Estimated by a model fitted to DFT

## Fm-3m ThGe(100) on P4/mmm K2PtCl4(001)
ML-estimated r²SCAN+rVV10 results
remark: this method failed a lab check: work of separation
work per unit area to separate the interface into two free surfaces: 0.81 J/m^2

## orthorhombic TlI(001)/orthorhombic AlInN2(110) [wurtzite (10-10)] stack
ML-estimated r²SCAN+rVV10 results
work per unit area to separate the interface into two free surfaces: 0.86 J/m^2

## monoclinic NbSe3(10-1)/rhombohedral InSe(0001) stack
ML-estimated r²SCAN+rVV10 results
remark: this method failed a lab check: work of separation
work per unit area to separate the interface into two free surfaces: 0.22 J/m^2

## fluorite-type NiSi2(111)/cubic PbSe(111) stack
ML-estimated r²SCAN+rVV10 results
remark: this method failed a lab check: work of separation
work per unit area to separate the interface into two free surfaces: 0.57 J/m^2